ML-r2SCAN+rVV10 predicts that the (100) surface of SrSn(AsO4)2 (C2/m) has an IP of 8.10 eV.